Surrogate-model predictions

surrogate HSE06 gives a pair made of substitutional Ag and substitutional S in C (Fd$\bar{3}$m) a complex binding energy (E$_{F}$ at the CBM, energy released on pairing) of 3.13 eV.

surrogate HSE06 predicts that a pair made of a Sc dopant on a Cd site and a Zr dopant on a Cd site in sphalerite-type CdTe has a complex binding energy ($\mathrm{Sc_{Cd}}$ (q = +1) + $\mathrm{Zr_{Cd}}$ (q = +2) -> ($\mathrm{Sc_{Cd}}$–$\mathrm{Zr_{Cd}}$) (q = +3), energy released on pairing) of -0.47 eV.

estimated HSE06 predicts that a pair made of an I dopant on an O site and a Sr dopant on an Al site in alpha-Al$_{2}$O$_{3}$ (R$\bar{3}$c) has a complex binding energy ($\mathrm{I_{O}}$ (q = +1) + $\mathrm{Sr_{Al}}$ (q = +1) -> ($\mathrm{I_{O}}$–$\mathrm{Sr_{Al}}$) (q = +2), energy released on pairing) of 2.09 eV.

estimated HSE06 predicts that Zr on Ga's site next to interstitial N in beta-Ga2O3 (C2/m) has a complex binding energy (neutral defects, energy released on pairing) of 2.34 eV.

surrogate HSE06 gives a pair made of an Al dopant on a Si site and a missing Si atom in α-quartz SiO$_{2}$ (P3$_{2}$21) (remark: shallow levels aren't counted) a transition level ε(-/2-) measured down from the CBM of 3.15 eV.

ML-estimated HSE06 predicts that a pair made of an Ag dopant on a Hf site and a Zr dopant on a Hf site in monoclinic HfO$_{2}$ (remark: shallow levels aren't counted) has a transition level ε(-/2-) measured from the VBM of 1.73 eV.

ML-HSE06 gives Bi hopping between interstitial positions in garnet Y$_{3}$Al$_{5}$O$_{12}$ (q = +1) a migration barrier of 0.92 eV.

surrogate HSE06 gives C on Si's site next to Pd on Si's site in diamond cubic Si (Fd-3m) a complex binding energy ($\mathrm{C_{Si}}$ (q = 0) + $\mathrm{Pd_{Si}}$ (q = 0) -> ($\mathrm{C_{Si}}$–$\mathrm{Pd_{Si}}$) (q = 0), energy released on pairing) of 0.62 eV.

ML-predicted HSE06 predicts that a pair made of substitutional C and substitutional Cl in diamond-cubic Ge (Fd$\bar{3}$m) (remark: shallow levels aren't counted) has a transition level ε(2+/+) measured from the VBM of 0.11 eV.

ML-predicted HSE06 gives Mg on Ga's site next to Se on N's site in wurtzite GaN (P63mc) a complex binding energy ($\mathrm{Mg_{Ga}}$ (q = -1) + $\mathrm{Se_{N}}$ (q = +1) -> ($\mathrm{Mg_{Ga}}$–$\mathrm{Se_{N}}$) (q = 0), energy released on pairing) of 0.62 eV.

ML-estimated HSE06 predicts that a vacancy of O next to a vacancy of Zr in monoclinic ZrO2 (P21/c) (remark: shallow levels aren't counted) has a transition level ε(+/0) measured from the VBM of 1.59 eV.

ML-estimated HSE06 gives a pair made of a C dopant on an O site and a S dopant on an O site in tetragonal rutile SnO$_{2}$ a complex binding energy ($\mathrm{C_{O}}$ (q = 0) + $\mathrm{S_{O}}$ (q = 0) -> ($\mathrm{C_{O}}$–$\mathrm{S_{O}}$) (q = 0), energy released on pairing) of 1.26 eV.